The point defect V_Ti in TiPdGe (space group #216) (at the chemical potential limit most favorable to the defect) was studied in ML-r2SCAN with HSE06 band edges (remark: further charges may be stable), where its formation energy (E_F = E_g/2) equals 1.88 eV. Within ML-DFT-r2SCAN, Bi on GaN(0001) is found to have an interfacial energy of 1.40 J/m^2. LaCa2Au3 (space group #65) was studied in ML-DFT-r2SCAN, where its shear modulus equals 21.4 GPa. Within ML-r2SCAN+rVV10, La(111) deposited on Bi2O3(010) (remark: this method failed a lab check) is found to have a W_sep of 3.06 J/m^2. Sn2B2O7(100) (space group #12) (from the bulk band edges) was studied in ML-DFT-r2SCAN, where its ionization energy equals 8.31 eV. C12H24N6O6S4 (space group #2) was studied in ML-DFT-r2SCAN, where its static relative permittivity equals 4.41. the InAsSb (6.25% Sb)/InP heterojunction, pseudomorphic on InP(110) was studied in ML-HSE06+SOC (remark: this method failed a lab check), where its conduction band offset ΔE_c (positive if lower in InAs0.9375Sb0.0625) equals 0.39 eV. Within ML-r2SCAN with HSE06 band edges, the point defect V_Ge in CuAlGeS4 (space group #82) (remark: further charges may be stable) is found to have an acceptor ionization energy (0/-) of 1.74 eV. The (110) facet of Li6(AlO4)(AlO3) (space group #4) was studied in ML-DFT-r2SCAN, where its surface formation energy equals 0.94 J/m^2. Within ML-r2SCAN+rVV10, Cr2SeSI2 (space group #11) is found to have a bulk modulus K of 28.6 GPa. the ZnTe/AlGaSb (37.5% Al) heterojunction, pseudomorphic on ZnTe(001) was studied in ML-HSE06+SOC (remark: this method failed a lab check), where its valence band offset ΔE_v (positive if lower in Al0.375Ga0.625Sb) equals -0.62 eV. LuVCr2O8 (space group #1) was studied in ML-r2SCAN+U, where its shear modulus equals 69 GPa. The (100) facet of gallium mononitride (GaN) (space group #225) was studied in ML-DFT-r2SCAN, where its ionization energy equals 4.73 eV. Within ML-r2SCAN+rVV10, non-crystalline Te-Zr-Ba-Si-O (cation ratio Te:Zr:Ba:Si = 32:32:28:8) (remark: a learned potential made the glass) is found to have a mass per unit volume of 5.09 g/cc. Within ML-r2SCAN+rVV10, melt-quenched amorphous Hf–Al–O–N (35 at.% Hf, 1.5 at.% Al, 46.4 at.% O and 17.2 at.% N) (remark: a learned potential made the glass) is found to have an energy of formation from the elements of -3.14 eV/atom. Within ML-DFT-r2SCAN, Na6Al3ZnOs2W4O24 (space group P-1) is found to have an estimated bandgap of 0.12 eV. Within ML-r2SCAN+rVV10 with HSE06 band edges, a film of monoclinic BiO2(100) on tetragonal AlInAs2(001) [zincblende (100)] is found to have a valence band offset ΔE_v (positive if lower in AlInAs2) of -1.69 eV. Within ML-DFT-r2SCAN, a single barium impurity atom in zirconium (Zr) (space group #194) is found to have a solution enthalpy referenced to the pure solute element of 2.42 eV. Within ML-r2SCAN with HSE06's shift, non-crystalline titanium-selenium (66 at.% Ti and 34 at.% Se) (remark: a learned potential made the glass; this method failed a lab check) is found to have an estimated Tauc gap of 2.81 eV. Within ML-r2SCAN+rVV10 with HSE06 band edges, Sb(0001) deposited on anatase-type TiO2(101) is found to have a φ_Bn of 0.30 eV. Ni6RhGe (space group #225) was studied in ML-DFT-r2SCAN, where its estimated bandgap equals 0.00 eV. bilayer ZrNI was studied in ML-r2SCAN+rVV10 (remark: this method failed a lab check), where its work of separation W_sep equals 0.261 J/m^2. Ca on C's site in CaCO3 (space group P-1) was studied in ML-DD-RSH-CAM (remark: further charges may be stable), where its ε(+/0) − E_v equals 2.90 eV. Ta2S2O11 (space group #166) was studied in ML-r2SCAN+D4 (remark: without LO-TO splitting), where its highest phonon wavenumber at q = 0 (without LO–TO splitting) equals 1299 cm-1. Mo(110) deposited on AlN(11−20) was studied in ML-r2SCAN+rVV10 with HSE06 band edges, where its φ_Bn equals 2.68 eV. CsHgAlTe3 (space group #15) was studied in ML-DFT-r2SCAN, where its formation enthalpy equals -0.73 eV/atom. Within ML-r2SCAN+rVV10, CuMgSe3 (space group #15) (remark: without LO-TO splitting) is found to have a highest phonon wavenumber at q = 0 (without LO–TO splitting) of 283 cm-1. SrLuSi4N7 (space group #186) was studied in ML-DFT-r2SCAN, where its conduction-band effective mass equals 0.46 m0. Within ML-r2SCAN with HSE06 band edges, the point defect N_O in alpha-magnesium orthogermanate (at the chemical potential limit most favorable to the defect) (remark: further charges may be stable) is found to have a formation energy (E_F = E_g/2) of 3.26 eV. a hcp Tl(10-10)/orthorhombic Ca2SiO4(100) junction was studied in ML-r2SCAN+rVV10 (remark: this method failed a lab check), where its W_sep equals 0.63 J/m^2. Cr3TiTe6 (space group #162) was studied in ML-DFT-PBEsol, where its shear modulus equals 34.0 GPa. Within ML-DFT-HSE06, Li6CrFe2Te6S (space group #2) is found to have an estimated bandgap of 1.21 eV.